compound  space group  method  remark  result
a-W13.6Ta13O73.4  -  ML-r2SCAN with HSE06's shift  a learned potential made the glass; this method failed a lab check  predicted Tauc band gap 4.08 eV
La4MnOSe6  #186  ML-r2SCAN and HSE06  -  electronic dielectric constant 7.13